To the reader: each result here is what a machine-learned model estimates the named functional would give, not a calculation or measurement. Some random noise has been added.

Surrogate HSE06 binding energy for the Na_i defect adjacent to In occupying one Hf site in polar orthorhombic HfO2 (remark: all defects neutral): 5.4 eV.
Here the defect-pair binding energy (all species neutral, positive for attraction) for the nearest-neighbour configuration of Bi on the Ti sublattice and Si at a site normally held by Ti in TiO2 (I41/amd) is given by surrogate HSE06 as 0.6 eV.
If you need the defect binding energy (pair and separate parts all uncharged, positive means bound) for a single Ni atom replacing Zn immediately neighbouring the Ca-on-Zn substitution in zinc-blende ZnSe, surrogate HSE06 gives 0.45 eV.
Next is one Li atom in an interstitial position placed at the V5Si3-on-SiGe(001) interface (remark: an idealized interface), where surrogate r2SCAN puts the dopant segregation energy at -1.06 eV.
Within the surrogate r2SCAN+rVV10 approximation, the work of separation (relaxed separated slabs minus the joined interface, per unit area, with the impurity on its preferred side) for the TiN(001)/rutile-type OsO2(110) junction incorporating Cl at a coverage of 1/3 ML (remark: this method has passed no lab check, and failed one on pairs that react) takes the value 1.2 J/m2.
The interface segregation energy obtained with surrogate r2SCAN for Zn on a host lattice site at the Hf2Au (relaxed from COD 1510176)/Si(110) interface (remark: an idealized interface) is -1.69 eV.
If you need the dopant segregation energy for a substitutional In atom at the boundary between Si(111) and a film of Pd2Ge (remark: an idealized interface), surrogate r2SCAN gives -1.2 eV.
For reference, the surrogate r2SCAN segregation energy per atom (most stable interface position minus a position inside the semiconductor) for an extra W atom between lattice sites at the interface of TiAl2 (relaxed from COD 1528043) on Si(110) (remark: an idealized interface) is about -1.79 eV.
In the case of the P_O substitutional defect immediately neighbouring Bi occupying one Zn site in crystalline InGaZnO4, with Ga and Zn ordered in rows, the pair binding energy (neutral charge states, negative if unbound) from surrogate HSE06 is about 1.4 eV.
In the surrogate r2SCAN description of substitutional S on the Si site at the interface that Si(001) forms with Y5Ge3 (remark: an idealized interface), the segregation energy per atom (most stable interface position minus a position inside the semiconductor) is -3.8 eV.
The pair stabilization energy (energy saved by combining two neutral defects into a neutral complex) obtained with surrogate HSE06 for the first-neighbour pair formed by Br occupying one N site and the C_Si substitutional defect in β-Si3N4 is 3.3 eV.
Surrogate HSE06 puts the neutral binding energy (referenced to the two isolated neutral defects, positive if pairing is favoured) for cuprite Cu2O with As on the O sublattice sitting right next to interstitial Ni at 1.6 eV.
Note on an extra Ni atom between lattice sites at the buried interface of Hf5Ge3 (Mn5Si3 type)-covered Si(001) (remark: an idealized interface): bulk-to-interface segregation energy with surrogate r2SCAN is -1.84 eV.
